Machine-learning estimates, not calculations

Compound, Method, Remark, Work of separation [J/m²]
MnPd(001)/YZn(100) interface, ML-r2SCAN+rVV10, -, 3.2
ScB2(10-11)/Nb5Se4(110) interface, ML-r2SCAN+rVV10, -, 1.8
Rh(100)/V3Ge(110) interface, ML-r2SCAN+rVV10, -, 6.4
Pm-3m ScF3(110) on Pmc21 AlInN2(100) [wurtzite (11-20)], ML-r2SCAN+rVV10, -, 1.9
SrMg2As2(0001)/BaF2(110) interface, ML-r2SCAN+rVV10, -, 0.7
Cu2O(110)/InAs(110) interface, ML-r2SCAN+rVV10, -, 1.3
Cmcm Zr3AlN(001) on Fdd2 Y3Ge5(011), ML-r2SCAN+rVV10, -, 2.5
TiRe(100)/ZnF2(100) interface, ML-r2SCAN+rVV10, this method failed a lab check: work of separation, 2.2
C2/m Nb6C5(110) on Fm-3m Pt(100), ML-r2SCAN+rVV10, -, 4.6
Dy(10-10)/Cr2AlC(0001) interface, ML-r2SCAN+rVV10, -, 3.4
SrO2(001)/CaHI(001) interface, ML-r2SCAN+rVV10, -, 0.2
Lu2WO6(001)/BaTiF6(10-10) interface, ML-r2SCAN+rVV10, -, 0.8
CaTiO3(100)/K2S(110) interface, ML-r2SCAN+rVV10, -, 0.8
MgBr2(0001)/CuGaSe2(110) interface, ML-r2SCAN+rVV10, -, 0.2
TiB2(10-12)/ErMg(111) interface, ML-r2SCAN+rVV10, -, 3.5
Nb2AlC(0001)/LaGa2(0001) interface, ML-r2SCAN+rVV10, -, 3.7
InGaN2(110) [wurtzite (10-10)]/SrMg2As2(10-11) interface, ML-r2SCAN+rVV10, -, 1.3
SnO(001)/PdS2(001) interface, ML-r2SCAN+rVV10, -, 0.4
InF3(01-12)/CuGaS2(110) interface, ML-r2SCAN+rVV10, -, 0.7
trigonal GeO2(01-11)/FeP2(010) interface, ML-r2SCAN+rVV10, -, 1.5
interface between Pt3Sn(111) and KTaO3(110), ML-r2SCAN+rVV10, this method failed a lab check: a work of adhesion's change between two substrates, 0.7
Na(110)/Ti2AlN(0001) interface, ML-r2SCAN+rVV10, -, 1.6
Ru(0001)/orthorhombic BiVO4(010) interface, ML-r2SCAN+rVV10, this method failed a lab check: work of separation, 1.4
LaCu2(10-11)/LiBr(100) interface, ML-r2SCAN+rVV10, this method failed a lab check: work of separation, 0.4